compound, symmetry, case, theory, remark, result
Al3In8GaP12, Pbam, P_Ga center, ML-DD-RSH-CAM, further charges may be stable, (0/-) CTL above the VBM 1.85 eV
NaAgTiF6, R-3, -, ML-HSE06, -, predicted band gap E_g 4.44 eV
a-Ge39Te27Ga17S17, -, -, ML-r2SCAN+D3, a learned potential made the glass, formation energy -0.13 eV/atom
AgNiFeF6, P-31c, -, ML-r2SCAN+U and HSE06, -, high-frequency dielectric constant 2.50
BaInGe, P-6m2, "In and Ge on each other's sites, charge: 0", ML-r²SCAN, -, energy cost of swapping two nearby atoms 0.22 eV
Y3STe2, Immm, -, ML-r2SCAN+rVV10, -, compression modulus 73 GPa
In11Ga20ReO48, F222, -, ML-r2SCAN0, -, formation energy -1.97 eV/atom
Lu6MoO12, R-3, "Mo–Lu exchange defect, charge: 0", ML-r²SCAN, -, energy cost of swapping two nearby atoms 1.45 eV
Zn2Pd3O8, C2/m, -, ML-r2SCAN+U, -, m_h* 3.02 m0
NiAl(110) on a CaAgAs(10-10) substrate, -, -, ML-r2SCAN+rVV10 with HSE06 band edges, this method failed a lab check, n-type Schottky barrier height 0.02 eV
Rb2PtBrCl3, P21/c, temperature: 300, ML-r2SCAN+rVV10, -, "isotope-pure κ_ph at T = 300 K, averaged over directions (BTE, r2SCAN) 0.51 W/m-K"
Li2In2RuSi, P4/nmm, -, ML-r2SCAN+rVV10, -, formation energy -0.36 eV/atom
bilayer PdCl2, -, -, ML-r2SCAN+rVV10, this method failed a lab check, separation work 0.258 J m-2
CaTiGeO5, C2/c, temperature: 300, ML-r²SCAN, -, "isotope-pure κ_ph at T = 300 K, averaged over directions (BTE, r2SCAN) 2.93 W/m-K"
amorphous As52Al48 oxide, -, -, ML-HSE06, a learned potential made the glass, predicted bandgap with tail states 4.77 eV
PtAg2Te, I4/mmm, -, ML-r²SCAN, -, intrinsic resistivity at 300 K 37.8 μΩ cm
SrGaSn5, P3m1, (10-10) surface, ML-RPBE, -, RPBE adsorption energy of OH -0.57 eV
C8H12I2O4, P21/c, V_I center, ML-HSE06, further charges may be stable, (0/-) CTL above the VBM 3.76 eV
Sr5CaO6, C2/m, interstitial Ca, ML-DD-RSH-CAM, further charges may be stable, (+/0) CTL above the VBM 6.14 eV
In2Ti2O7, C2/m, Fe_Ti center, ML-r2SCAN with HSE06 band edges, further charges may be stable, (0/-) CTL above the VBM 2.29 eV
Ba4Pb3TiO12, I4mm, -, ML-r2SCANh, without LO-TO splitting, highest phonon wavenumber at q = 0 (without LO–TO splitting) 704 1/cm
Co2Si-type Ni2Si(210) covered by Hf(0001), -, -, ML-r2SCAN+rVV10, this method failed a lab check, work of interfacial separation per unit area 4.39 J m-2
amorphous B91Si9 at 1.886 g/cm³, -, -, ML-r2SCAN+rVV10, a learned potential made the glass, elastic modulus 175 GPa
Ba2OTe, P4/nmm, for T = 300 K, ML-r2SCAN+rVV10, -, lattice thermal conductivity κ_pure of isotopically pure material 2.90 W/m-K
Cu3MoO6, Pa-3, "Cu–Mo exchange defect, charge: 0", ML-r²SCAN, -, energy cost of swapping two nearby atoms 3.37 eV
a-SiO2-Y2O3-Ta2O5 (molar ratio 75:18.8:6.3), -, -, ML-r²SCAN, a learned potential made the glass, formation energy -3.17 eV/atom
CaSrPb2O6, Pmn21, (010) slab, ML-r²SCAN, -, ionization potential (IP) 6.43 eV
YCo2Ge, Pnma, (210) slab, ML-r²SCAN, -, workfunction 3.83 eV
CsRbGa2TaO5(AsO4), P21, -, ML-r²SCAN, -, high-frequency dielectric constant ε_∞ (r2SCAN) 2.95
film of 6H SiC(10-10) on InN(10-10), -, -, ML-r2SCAN+rVV10, this method failed a lab check, interface separation energy 3.07 J m-2
Ca2Rh2In, C2/c, -, ML-r²SCAN, -, shear modulus 29.2 GPa
Si22Te3As16, Pnn2, -, ML-r²SCAN, -, predicted band gap E_g 0.92 eV